Machine-learning estimates for real and hypothetical materials (not first-principles results):

With ML-r2SCAN+U, we obtain for Y3Lu7AlBi21O48 (P2_13, cubic) (at a temperature of 300 K) a frequency below which phonons contribute 50% of κL of 28.8 cm⁻¹. With ML-r2SCAN+U, we obtain for SrMnCuAgF11 (Ccc2, orthorhombic) (at a temperature of 300 K) a frequency below which phonons contribute 50% of κL of 46.4 cm⁻¹. With ML-r2SCAN+rVV10, we obtain for AgBr (P31m) (at 300 K) a frequency below which phonons contribute 50% of κL of 29.7 cm⁻¹. Calculations on TiCuTeO6 (P-31c) (at 300 K) with ML-r2SCAN meta-GGA yield a frequency below which phonons contribute 50% of κL of 68.0 cm⁻¹. Calculations on Sr2ZnSiS5 (Pnma) (at 300 K) with ML-r2SCAN meta-GGA yield a frequency below which phonons contribute 50% of κL of 38.1 cm⁻¹. With ML-r2SCAN meta-GGA, we obtain for Ra2SiO4 (C2/c) (at 300 K) a frequency below which phonons contribute 50% of κL of 34.7 cm⁻¹. With ML-r2SCAN meta-GGA, we obtain for Sr2NbN3 (C2/c) (at 300 K) a frequency below which phonons contribute 50% of κL of 49.6 cm⁻¹. Calculations on Mg2TeO (R3m, rhombohedral) (at a temperature of 300 K) with ML-r2SCAN+rVV10 yield a frequency below which phonons contribute 50% of κL of 69.7 cm⁻¹. Calculations on CeHf3O8 (P1) (at 300 K) with ML-r2SCAN meta-GGA yield a frequency below which phonons contribute 50% of κL of 60.3 cm⁻¹. With ML-r2SCAN+rVV10, we obtain for ordered MgTe0.8S0.2 (P3m1, trigonal) (at a temperature of 300 K) a frequency below which phonons contribute 50% of κL of 38.1 cm⁻¹. With ML-r2SCAN+rVV10, we obtain for C8H6N2O (P2_1/c, monoclinic) (at a temperature of 300 K) a frequency below which phonons contribute 50% of κL of 51.9 cm⁻¹. Calculations on Cd2Ga3P3Se2 (P-42m, tetragonal) (at a temperature of 300 K) with ML-r2SCAN+rVV10 yield a frequency below which phonons contribute 50% of κL of 54.0 cm⁻¹. With ML-r2SCAN meta-GGA, we obtain for K2Rb2Co3Pt3Se8 (P3m1, trigonal) (at a temperature of 300 K) a frequency below which phonons contribute 50% of κL of 31.4 cm⁻¹. With ML-r2SCAN+rVV10, we obtain for Ba2CaAs2 (Ibam, orthorhombic) (at a temperature of 300 K) a frequency below which phonons contribute 50% of κL of 38.8 cm⁻¹. Calculations on LiMgBO3 (P-6) (at 300 K) with ML-r2SCAN+U yield a frequency below which phonons contribute 50% of κL of 120 cm⁻¹. With ML-r2SCAN meta-GGA, we obtain for BaWO3F2 (Pm, monoclinic) (at a temperature of 300 K) a frequency below which phonons contribute 50% of κL of 65.8 cm⁻¹. With ML-r2SCAN meta-GGA, we obtain for GePtF6 (P-1, triclinic) (at a temperature of 300 K) a frequency below which phonons contribute 50% of κL of 47.8 cm⁻¹. Calculations on K3Fe2F9 (P6_3/mmc, hexagonal) (at a temperature of 300 K) with ML-r2SCAN+U yield a frequency below which phonons contribute 50% of κL of 48.6 cm⁻¹. With ML-r2SCAN+rVV10, we obtain for Ga2Se9 (P-1, triclinic) (at a temperature of 300 K) a frequency below which phonons contribute 50% of κL of 25.3 cm⁻¹. With ML-r2SCAN+U, we obtain for Ba4SiNi2F16 (I4_1/a, tetragonal) (at a temperature of 300 K) a frequency below which phonons contribute 50% of κL of 36.0 cm⁻¹. Calculations on SrIn2Se2S2 (Cccm, orthorhombic) (at a temperature of 300 K) with ML-r2SCAN+rVV10 yield a frequency below which phonons contribute 50% of κL of 35.5 cm⁻¹. With ML-r2SCAN+U, we obtain for HoFeTeO6 (P-31c, trigonal) (at a temperature of 300 K) a frequency below which phonons contribute 50% of κL of 64.4 cm⁻¹. Calculations on LiZnHf2F11 (I4/m, tetragonal) (at a temperature of 300 K) with ML-r2SCAN meta-GGA yield a frequency below which phonons contribute 50% of κL of 45.6 cm⁻¹. With ML-r2SCAN+rVV10, we obtain for ordered RbPrTe0.5Se1.5 (Cmc2_1, orthorhombic) (at a temperature of 300 K) a frequency below which phonons contribute 50% of κL of 37.0 cm⁻¹.